Machine-learning estimates, not calculations

Formula; Symmetry; System; Method; Binding energy for W_Hf•• + Y_Hf′ → (W_Hf–Y_Hf)• (energy cost of separating the pair) [eV]
HfO2; Pca21; W on Hf's site next to Y on Hf's site; ML-estimated HSE06 hybrid DFT; 0.48